Learned estimates of DFT results for known or invented materials (not first-principles results):

## Y2CoGaO6 (space group P21)
ML-r2SCAN + SOC results
valence-band spin splitting Δ_v: 2.7 meV

## Ni4SbIn3 (space group P4/mmm)
ML-r2SCAN results
C33: 162 GPa

## AgBOF2 (space group P21/c)
ML-r2SCAN results
net spin moment: 0.00 μ_B/atom

## AsON (space group P21/c)
ML-r2SCAN+D4 results
net spin moment: 0.00 μ_B/atom

## CoGa4 (space group R-3m)
ML-r2SCAN results
imaginary dielectric function ε_2 (interband only) at 1.5 eV: 29

## YBi(VO4)2 (space group I-4m2)
ML-r2SCAN results
maximum piezoelectric energy-harvesting figure of merit (FOM): 1.0 GPa

## K4Y3NpS8 (space group R-3m)
ML-r2SCAN+rVV10 results
saturation magnetization: 0.12 T

## SrSnSi3O9 (space group P-6c2)
ML-r2SCAN results
maximum polar-mode LO frequency ω_LO: 1135 cm^-1

## SrSm2In2O7 (space group Cm)
ML-r2SCAN results
double refraction: 0.03

## Ba9Nb2O(ZrN2)N8 (space group P-1)
ML-r2SCAN results
hole DOS mass m_dh: 6 m0

## CeIn2S4 (space group R-3m)
ML-r2SCAN+rVV10 results
cohesive energy of the solid: 4.3 eV atom⁻¹

## K3InS3 (space group P213), at 300 K
ML-r2SCAN+rVV10 results
median phonon mean free path for heat conduction: 13 nm